Estimated by a model fitted to DFT

compound	functional	remark	W_sep [J/m²]
Mn3Ga(001) [I4/mmm]/TaN(10-11) [P-62m] stack	ML-predicted r²SCAN+rVV10	-	3.26
Pnma SrNbO3(100) on C2/m Nb2Se(100)	ML-predicted r²SCAN+rVV10	-	1.64
Pd(100) [Fm-3m]/YPt3(110) [Pm-3m] stack	ML-predicted r²SCAN+rVV10	-	3.94
TiC(100) [Fm-3m]/B6As(0001) [R-3m] stack	ML-predicted r²SCAN+rVV10	this method failed a lab check: work of separation	2.72
Pm-3m Ti3InN(100) on I4/m Nb4N5(001)	ML-predicted r²SCAN+rVV10	-	5.59
MgAg(110) [Pm-3m]/NiMnSb(110) [F-43m] stack	ML-predicted r²SCAN+rVV10	-	1.95
SrPd2(100) [Fd-3m]/Sr2Nb5O9(001) [P4/mmm] stack	ML-predicted r²SCAN+rVV10	-	1.46
P6/mmm VB2(10-11) on P63/mmc BN(0001)	ML-predicted r²SCAN+rVV10	this method failed a lab check: work of separation	0.35
Co2FeAl(110) [Fm-3m]/V2AlC(0001) [P63/mmc] stack	ML-predicted r²SCAN+rVV10	-	5.32
NiSb2(101) [Pnnm]/PrOCl(001) [P4/nmm] stack	ML-predicted r²SCAN+rVV10	this method failed a lab check: work of separation	0.26
R-3c IrF3(0001) on P21 Te2O5(001)	ML-predicted r²SCAN+rVV10	-	0.86
ZrIr3(111) [Pm-3m]/ZnPtF6(01-12) [R-3] stack	ML-predicted r²SCAN+rVV10	this method failed a lab check: work of separation	1.47
AlGaN2(110) [Pmc21] [wurtzite (10-10)]/Ca2ZnN2(110) [I4/mmm] stack	ML-predicted r²SCAN+rVV10	-	1.38
MoP2(010) [Cmc21]/BN(0001) [P63/mmc] stack	ML-predicted r²SCAN+rVV10	this method failed a lab check: work of separation	0.34
Fm-3m SrO(100) on Pnma LaAsTe(001)	ML-predicted r²SCAN+rVV10	-	0.85
P21/m HfTe3(001) on Pnma LaInO3(001)	ML-predicted r²SCAN+rVV10	this method failed a lab check: work of separation	0.58